Machine-learning estimates, not calculations

estimated HSE06 gives Sn on the Mg site beside a Sc_Mg substitution in rock-salt MgO (remark: shallow levels aren't counted) a CBM-referenced depth of ε(-1/-2) of 0.06 eV. estimated HSE06 predicts that the As_N-Mo_Al complex in wurtzite AlN (remark: shallow levels aren't counted) has a +1/0 transition level relative to the CBM (downward) of 2.2 eV.